# Learned estimates of DFT results for known or invented materials (not calculations)

With ML-r2SCAN+rVV10 shifted to the HSE06 gap, we obtain for Rb2Mn(OH)6 (P-3) a direct absorption onset at α = 10 μm⁻¹ of 4.80 eV.

With ML-r2SCAN, we obtain for Ba14La2In4PtAu10 (P-4m2) a largest principal value of ωp of 2.13 eV.